Estimates, from a fitted model

Columns: ML-estimated bulk modulus [GPa]; ML-estimated volume per atom [Å³]; ML-estimated formation enthalpy per atom [eV/atom]
Zn₁₅Si₄: 81, 15.78, 0.00
Be4Si2O7(ONa)2: 89, 10.11, -3.0
CrGe8H16Cl2O2: 15.8, 14.21, -0.24
CoSbO: 147, 14.13, -0.9
BaFe₄P₁₂: 142, 14.52, -0.55
Al₂.₀₁SiO₄.₂F₁.₈H₀.₄₃: 148, 9.40, -3.4
Sc0.97Zr0.03F3.1: 62, 16.28, -4.2
CaH₄SeO₆ (space group C2/c): 40.4, 10.91, -1.5